Surrogate-model predictions

orthorhombic Hf3AlN(001)/cubic TbZn(110) stack by ML-estimated r2SCAN+rVV10 -> work of separation 2.71 J/m²
P-31c Ti3O(10-10) on P42/mnm MoO2(100) by ML-estimated r2SCAN+rVV10 -> work of separation 3.42 J/m²
hexagonal RhTe(10-10)/cubic Co2MnSi(110) stack by ML-estimated r2SCAN+rVV10 -> work of separation 2.36 J/m²
Pm-3m HoTl(100) on Pnma Sr3SiO(010) by ML-estimated r2SCAN+rVV10 (remark: this method failed a lab check: work of separation) -> work of separation 1.75 J/m²
tetragonal CuAl2(101)/cubic Au(100) stack by ML-estimated r2SCAN+rVV10 -> work of separation 2.9 J/m²
cubic SrMg(100)/tetragonal TaP(101) stack by ML-estimated r2SCAN+rVV10 -> work of separation 2.46 J/m²
orthorhombic Sr2In2O5(100)/orthorhombic Sr3Sn2O7(100) stack by ML-estimated r2SCAN+rVV10 -> work of separation 1.24 J/m²
cubic TiIr3(100)/cubic La(110) stack by ML-estimated r2SCAN+rVV10 -> work of separation 3.87 J/m²
rhombohedral AlF3(01-12)/rhombohedral NaHF2(01-12) stack by ML-estimated r2SCAN+rVV10 -> work of separation 1.06 J/m²
rhombohedral Ni3S2(01-12)/cubic GaAs(110) stack by ML-estimated r2SCAN+rVV10 (remark: this method failed a lab check: work of separation) -> work of separation 1.58 J/m²
cubic Co2MnSi(110)/orthorhombic CaTiO3(010) stack by ML-estimated r2SCAN+rVV10 (remark: this method failed a lab check: work of separation) -> work of separation 1.39 J/m²
hexagonal NbN(10-12)/cubic PdAs2(100) stack by ML-estimated r2SCAN+rVV10 -> work of separation 3.5 J/m²
Pm-3m AuZn(100) on Fm-3m ZrC(100) by ML-estimated r2SCAN+rVV10 -> work of separation 2.51 J/m²
orthorhombic Cu3Al(001)/tetragonal TiSb2(101) stack by ML-estimated r2SCAN+rVV10 -> work of separation 1.96 J/m²
cubic LaB6(111)/rhombohedral Al4C3(0001) stack by ML-estimated r2SCAN+rVV10 (remark: this method failed a lab check: work of separation) -> work of separation 0.93 J/m²
Cmcm HfGe2(010) on R-3m Sr3V2O8(01-12) by ML-estimated r2SCAN+rVV10 (remark: this method failed a lab check: work of separation) -> work of separation 1.11 J/m²
monoclinic CuAl(11-2)/orthorhombic CuTe(001) stack by ML-estimated r2SCAN+rVV10 -> work of separation 0.73 J/m²
cubic CoSi2(111)/orthorhombic Si2N2O(010) stack by ML-estimated r2SCAN+rVV10 (remark: this method failed a lab check: work of separation) -> work of separation 2.04 J/m²
Pm-3m SmRh(100) on P42/mnm RuO2(101) by ML-estimated r2SCAN+rVV10 -> work of separation 4.46 J/m²
Fd-3m MgCu2(100) on Pnma MoGe2(101) by ML-estimated r2SCAN+rVV10 -> work of separation 2.6 J/m²
cubic Li(111)/tetragonal PbTiO3(100) stack by ML-estimated r2SCAN+rVV10 (remark: this method failed a lab check: work of separation) -> work of separation 1.83 J/m²
Fm-3m HgPo(100) on Cmcm BaPd(010) by ML-estimated r2SCAN+rVV10 -> work of separation 1.98 J/m²
cubic Ag(100)/orthorhombic Sc2S3(001) stack by ML-estimated r2SCAN+rVV10 (remark: this method failed a lab check: work of separation) -> work of separation 0.91 J/m²
cubic NbO(100)/orthorhombic IrSi(101) stack by ML-estimated r2SCAN+rVV10 -> work of separation 3.73 J/m²
orthorhombic RuSb2(110)/cubic NbRuSb(100) stack by ML-estimated r2SCAN+rVV10 -> work of separation 1.81 J/m²
hexagonal CoSn(0001)/trigonal TiSe2(0001) stack by ML-estimated r2SCAN+rVV10 -> work of separation 1.33 J/m²
R-3c IrF3(01-12) on P21/c TaON(100) by ML-estimated r2SCAN+rVV10 -> work of separation 2.17 J/m²
cubic Pd(111)/tetragonal Mo2N(101) stack by ML-estimated r2SCAN+rVV10 -> work of separation 4.76 J/m²
cubic TiN(100)/cubic LaN(100) stack by ML-estimated r2SCAN+rVV10 (remark: this method failed a lab check: work of separation) -> work of separation 1.18 J/m²
orthorhombic ScAlN2(010) [wurtzite (10-10)]/cubic RbBr(100) stack by ML-estimated r2SCAN+rVV10 -> work of separation 0.94 J/m²
P63/mmc Ho(10-11) on P-62m TaN(11-20) by ML-estimated r2SCAN+rVV10 -> work of separation 3.64 J/m²
hexagonal Sr(10-10)/orthorhombic YSi(111) stack by ML-estimated r2SCAN+rVV10 -> work of separation 1.17 J/m²